Values estimated by a neural network for known or invented materials.

[ML-r²SCAN] WPt in contact with a-HfO2 (remark: a learned potential made the glass; this method failed a lab check): effective work function = 4.40 eV
[ML-r2SCAN+rVV10] IrS4Sb (C2/m, No. 12): estimated band-gap energy = 1.12 eV